Output of a DFT surrogate for known or invented materials

Calculations on Sn-ended CaSnO3(010) with a CuZn(110) overlayer with ML-r2SCAN+rVV10 (remark: this method failed a lab check) yield an ideal work of separation of 1.5 J m-2.
With ML-r2SCAN, we obtain for Al5Fe12PV6(041) surface (Cmmm, No. 65) a surface energy of 2.8 J m-2.
With ML-HSE06, we obtain for AlFe2GaS4 (I-42m, No. 121) a predicted VBM–CBM gap of 2.2 eV.
Calculations on AlAs/In0.0625Ga0.9375P0.625Sb0.375 on GaSb(001) with ML-HSE06 + spin-orbit coupling (remark: this method failed a lab check) yield a valence band offset Ev(first layer) − Ev(second layer) of -0.6 eV.
With ML-HSE06, we obtain for the Br_S defect in Li4S6Se2 (P-3m1, No. 164) (remark: further charges may be stable) a transition level ε(0/-1) measured from the VBM of 1.4 eV.
With ML-r2SCAN with HSE06 band edges, we obtain for vanadium on the Te site in O9Te2V2 (P21/c, No. 14) (remark: further charges may be stable) a transition level ε(0/-1) measured from the VBM of 2.4 eV.
Calculations on Lu2O12W3 (Pba2, No. 32) with ML-G0W0 with spin-orbit coupling yield a predicted VBM–CBM gap of 7.0 eV.
Calculations on monolayer InSe on Pt(100) with ML-r2SCAN+rVV10 yield a Wad (unrelaxed) of 1.4 J m-2.
With ML-r2SCAN+U, we obtain for Co3O24Sr8YZr4 (Fmm2, No. 42) a K0 of 152 GPa.
Calculations on amorphous Ga45As18Te33Se4 with ML-HSE06 (remark: a learned potential made the glass) yield a predicted band gap (tail states excluded) of 1.8 eV.
Calculations on Sm2Mg11Al2Se20 (P1) with ML-r2SCAN and HSE06 yield a static dielectric constant κ of 14.
Calculations on Ba2Fe2GaGe6Mg5 (P-62m, No. 189) with ML-r2SCAN yield a K0 of 57 GPa.
With ML-r2SCAN+U, we obtain for FNa2PS4Zn (P21/c, No. 14) a CBM effective mass of 1.4 m_e.
With ML-r2SCAN, we obtain for the V_O^{×} defect in AuCsI4O12 (C2, No. 5) (μ_O at the O-rich limit) a formation enthalpy of 1.1 eV.
Calculations on amorphous Cu53Ba47 with ML-r2SCAN (remark: a learned potential made the glass) yield a dens. of 5.3 g cm⁻³.
Calculations on Ac2HfS5 (Pnma) with ML-r2SCAN yield a formation energy of -2.3 eV atom⁻¹.
Calculations on Mg3MnS4(102) surface (I-42m, No. 121) with ML-r2SCAN+rVV10 yield a valence band maximum below the vacuum level of 6.1 eV.
Calculations on monolayer SnS2 on Cu(110) with ML-r2SCAN+rVV10 with HSE06 band edges (remark: this method failed a lab check) yield a barrier height ΦBn of 0.6 eV.
With ML-r2SCAN, we obtain for AlHfO6V (P2/c, No. 13) a hole mass of 2.4 m_e.
With ML-r2SCAN+rVV10, we obtain for SiF4 (I-43m) (remark: without LO-TO splitting) a highest Γ-point phonon frequency of 972 cm^-1.
With ML-r2SCAN+U, we obtain for Li4Co3CrO8 (Pmma) a K0 of 159 GPa.
Calculations on SbGe3 deposited on amorphous HfO2 with ML-r2SCAN (remark: a learned potential made the glass) yield a W_sep (unrelaxed) of 0.6 J m-2.
Calculations on Ag5Ge6P9Pb5Si5 (Pmm2, No. 25) with ML-r2SCAN+rVV10 yield a G of 34 GPa.
With ML-r2SCAN, we obtain for S2Sc3Si (P-3m1, No. 164) a predicted VBM–CBM gap of 0.0 eV.